The accepted ML-estimated band gap E_g of In0.2Ga0.81As0.8P0.19 is 1.5 electron volts.
The accepted ML-estimated Debye temperature θ_D of the aluminum rhodium carbide Al2RhC is 408 K.